Neural-network predictions for known or invented materials

- LiYTh2N4 [#63]: ML-r²SCAN + SOC conduction band spin splitting parameter αc 0.000 eV Å
- K3Ag(SSiN)4 [#14]: ML-r²SCAN + SOC conduction band spin splitting parameter αc 0.000 eV Å